Surrogate-model predictions

| Crystal | Symmetry | Case | Theory | Result |
|---|---|---|---|---|
| monoclinic HfO2 | P21/c | Se on O's site next to interstitial C | estimated DFT-HSE06 | binding energy (positive if they attract) (Se_O(+4) + C_i(+4) → Se_O–C_i(+8)) -2.41 eV |
| 4H-SiC | - | Sc-for-Si substitution complexed with vanadium at an interstitial site | ML-DFT-HSE06 | binding energy (positive if they attract) (between neutral defects) 3.01 eV |